Neural-network predictions for known or invented materials (not simulated directly):

Crystal; Symmetry; Method; Remark; Top optical phonon [cm⁻¹]
BiCoO3; R-3, no. 148; ML-r2SCAN+U; without LO-TO splitting; 643
Ca2Mg2GeSi; P4mm, no. 99; ML-r²SCAN; without LO-TO splitting; 302
Y3Mg8; R-3m, no. 166; ML-r²SCAN; without LO-TO splitting; 281
Ac2H2TeS; P2_1/c, no. 14; ML-r²SCAN; without LO-TO splitting; 1043
VMo2S4; C2/c, no. 15; ML-r2SCAN+rVV10; without LO-TO splitting; 417
CsYbTeSe; P6_3/mmc, no. 194; ML-r2SCAN+rVV10; without LO-TO splitting; 169
SrCoTeO5; Pna21; ML-r2SCAN+U; without LO-TO splitting; 760
Hg4ZnS5; R3m, no. 160; ML-r²SCAN; without LO-TO splitting; 313